Provenance: each value below was estimated by a machine-learned model emulating the named method, and none was calculated or measured. Some random noise has been added.

We report the estimated r2SCAN relaxed work of separation (cost per unit area of detaching the film, with the impurity on the more favourable face) for Re(0001) on Ta-ended Ta2B(001) (CuAl2 structure) with F at a dose of 1.1e15 cm^-2 between them (remark: not checked against measurements) as about 0.41 J/m2.
With exchange and correlation described by estimated r2SCAN+rVV10, the interfacial work of separation for Ag(111) on SiO2(001) (α-cristobalite structure) with Zr at a dose of 5.6e14 cm^-2 where the two meet (remark: this method failed a lab check: a work of adhesion's change between two substrates) is about 1.8 J/m2.
For rock salt-type KCl(001) coated with Mo(110), with 4.6 atoms/nm² of P at the boundary (remark: not checked against measurements), the relaxed interfacial work of separation expected from estimated r2SCAN is 0.0 J/m2.
The value we adopt for the estimated r2SCAN work of separation after relaxation of the Sn(100)/ZnWO4(010) (wolframite structure) stack with 0.40 ML of C between the layers (remark: not checked against measurements) is 0.1 J/m2.
Estimated r2SCAN+rVV10 | Au(111) deposited over 7.8 atoms of S per square nanometre on TiN(001) (rock salt structure) (remark: this method has passed no lab check, and failed one on pairs that react) | relaxed separation energy per unit area | about 1.1 J/m2
Q: What is the estimated r2SCAN+rVV10 work of separation after relaxation for the TiN(001)/zinc blende-type SiC(110) junction incorporating 7.5e14 atoms/cm² of F (remark: this method failed its lab check)? A: 1.7 J/m².
[estimated r2SCAN] The interfacial work of separation for polar orthorhombic hafnia-type ZrO2(100) coated with Rh(001), with 6.8e14 atoms/cm² of F at the boundary (remark: not checked against measurements) is 1.53 J/m².
Note that the estimated r2SCAN+rVV10 relaxed separation work for an interface holding an amount of P equivalent to 0.33 ML between Au(001) and VB(111) (CrB structure) (remark: this method has passed no lab check, and failed one on pairs that react) is 1.8 J/m2.
Estimated r2SCAN+rVV10 puts the relaxed work of separation (impurity left on the energetically preferred surface) for the TiN(001)/Nb2O5(111) (B-type pentoxide structure) junction incorporating B at an areal density of 12.9 nm^-2 (remark: this method failed a lab check: a work of adhesion's change between two substrates) at 1.1 J/m2.
The table lists the estimated r2SCAN+rVV10 separation energy per unit area (after relaxation, impurity kept on the side that minimizes the energy) for Ir(111) on BaO-ended cubic perovskite-type BaSnO3(001) with 3.9e14 atoms/cm² of O between them (remark: this method failed a lab check: a work of adhesion's change between two substrates) as about 0.75 J/m².
What does estimated r2SCAN+rVV10 give for the work of separation (relaxed separated slabs minus the joined interface, per unit area, with the impurity on its preferred side) of the Cu(111)-on-AlF3(01-12) (rhombohedral trifluoride structure) interface carrying 1.2e15 atoms/cm² of F (remark: this method failed a lab check: a work of adhesion's change between two substrates)? about 0.66 J/m².
Entry for Bi(0001) on B-ended aluminium diboride-type HfB2(0001) with 10.0 P atoms per square nanometre trapped beneath the film (remark: not checked against measurements): estimated r2SCAN separation energy per unit area (after relaxation, impurity kept on the side that minimizes the energy) = 0.25 J/m2.
For Au(111) on WO3(001) (monoclinic tungsten trioxide structure) with a sheet density of 8.3e14 F atoms per cm² where the two meet (remark: this method failed a lab check: a work of adhesion's change between two substrates), estimated r2SCAN+rVV10 gives the work of separation as 0.6 J/m².
